A fitted model's guesses for materials that may not exist (not simulated directly):

- Ti<sub>2</sub>ONi in Fm-3m: ML-r²SCAN K<sub>0</sub> 199 GPa
- Pr<sub>2</sub>PdZrO<sub>7</sub> in Imma, V<sub>O</sub>[0] center, O-rich: ML-r²SCAN E<sub>form</sub> 2.21 eV
- PdVF<sub>4</sub> in I4<sub>1</sub>md: ML-r2SCAN+U effective mass of a hole (m*<sub>h</sub>) 6.2 m_e
- Fm-3m Al(110) on P-3m1 CaMg2N2(0001): ML-r2SCAN+rVV10 (remark: this method failed a lab check) work of separation 1.23 J/m²
- La<sub>2</sub>SrTiO<sub>6</sub> in P4/m: ML-r2SCAN+U and HSE06 high-frequency dielectric constant ε<sub>∞</sub> 4.13
- K<sub>2</sub>Pd<sub>3</sub>S<sub>4</sub> in Fddd: ML-r2SCAN and r2SCAN+rVV10 high-frequency dielectric constant ε<sub>∞</sub> 6.49
- PoAs2O6 in Pmna, Cl on O's site: ML-DD-RSH-CAM (remark: further charges may be stable) (+1/0) donor level above the valence band 3.58 eV
- amorphous Ni51C43Zr6 oxide: ML-r2SCAN+rVV10 (remark: a learned potential made the glass) ρ 4.18 g/cm^3
- a-B<sub>0.9</sub>Lu<sub>0.1</sub>O<sub>1.5</sub>/GaN insulator-semiconductor interface: ML-r2SCAN with hybrid band edges (remark: a learned potential made the glass; this method failed a lab check) electron injection barrier 4.29 eV
- Ca<sub>3</sub>PtN in Pnma: ML-r²SCAN shear modulus G 32.4 GPa
- MgCu<sub>5</sub> in R32, (0001)-oriented surface: ML-r²SCAN surface energy γ 1.36 J/m²
- ScNd<sub>6</sub>BiO<sub>12</sub> in R-3: ML-HSE (remark: 4f levels left out) estimated band-gap energy 4.16 eV
- amorphous Hf<sub>0.47</sub>Ti<sub>0.45</sub>Zr<sub>0.08</sub>O<sub>2</sub>: ML-r2SCAN with HSE06's shift (remark: a learned potential made the glass; this method failed a lab check) estimated Tauc-plot optical bandgap 4.22 eV
- C<sub>16</sub>H<sub>12</sub>N<sub>6</sub>O<sub>2</sub> in P2<sub>1</sub>/c, (10-1)-oriented surface, from the bulk band edges: ML-HSE ionization potential (IP) 6.20 eV
- Au<sub>3</sub>AgGeS<sub>7</sub> in P6<sub>3</sub>: ML-r²SCAN electron effective mass 0.62 m_e
- amorphous Sb18Se82: ML-r2SCAN+D3 (remark: a learned potential made the glass) formation energy per atom (ΔE<sub>f</sub>) 0.00 eV per atom
- amorphous SiO2/HfO2 with an oxide layer of 75% P and 25% Tb: ML-r²SCAN (remark: a learned potential made the glass; this method failed a lab check; the HfO2 is largely crystalline) V<sub>t</sub> shift -0.415 V
- hexagonal BN(0001)/BaAu<sub>2</sub>P<sub>4</sub>(001) interface: ML-r2SCAN+rVV10 with HSE06 band edges VBM of BN relative to BaAu<sub>2</sub>P<sub>4</sub> -1.89 eV
- PdIr2P2 in Cc: ML-r²SCAN shear modulus G 70 GPa
- monolayer α-In<sub>2</sub>Se<sub>3</sub> (octahedral In down)/Cu(100): ML-r2SCAN+rVV10 unrelaxed separation energy per unit area 1.58 J/m²
- Sc<sub>4</sub>CdAs<sub>4</sub>P<sub>4</sub>S<sub>15</sub> in R3m, (11-20)-oriented surface, from the bulk band edges: ML-r²SCAN ionization potential (IP) 6.15 eV
- Y<sub>6</sub>Sb<sub>5</sub>S in C2/m, (11-1)-oriented surface: an ML model of the study of adsorption in HSE06 (starting from r2SCAN's structures) E<sub>ads</sub>(N) from HSE06 0.43 eV
- amorphous Si<sub>0.43</sub>Sn<sub>0.36</sub>Zr<sub>0.21</sub>O<sub>2</sub>: ML-r2SCAN+rVV10 (remark: a learned potential made the glass) formation energy per atom (E<sub>form</sub>) -2.60 eV per atom
- LTB in I4<sub>1</sub>cd, V<sub>B</sub>[0] center, B-rich: ML-r²SCAN E<sub>form</sub> 9.18 eV
- amorphous Si56Ta44 oxynitride with 12% N: ML-HSE (remark: a learned potential made the glass) estimated band gap including tail states 3.92 eV
- MgFe2Mo2O8I2 in P-3m1: ML-r2SCAN+U formation energy per atom -1.76 eV per atom
- MgBr<sub>2</sub>(0001) on a BaAl<sub>2</sub>O<sub>4</sub>(10-10) substrate, lattice match 2: ML-r2SCAN+rVV10 (remark: this method failed a lab check) work of separation 0.23 J/m²
- Ti<sub>3</sub>V<sub>5</sub>Zn<sub>2</sub>Pd<sub>30</sub> in P4/mmm: ML-r²SCAN Drude plasma frequency 2.57 eV
- (Ga,P)O<sub>x</sub>-inserted amorphous SiO<sub>2</sub>/HfO<sub>2</sub> (inserted cations: 50% Ga, 50% P): ML-r²SCAN (remark: a learned potential made the glass; this method failed a lab check; the HfO2 is largely crystalline) V<sub>t</sub> shift -0.155 V
- Fm-3m NiSi2(110) on Fm-3m LiI(100): ML-r2SCAN+rVV10 with HSE06 band edges (remark: this method failed a lab check) barrier height Φ<sub>Bn</sub> 3.06 eV
- hafnium(IV) nitride in Pmna, V<sub>N</sub>[0] center, N-rich: ML-r²SCAN E<sub>form</sub> 3.14 eV
- monolayer MoSSe (S side down) on Pb(100): ML-r2SCAN+rVV10 unrelaxed separation energy per unit area 0.42 J/m²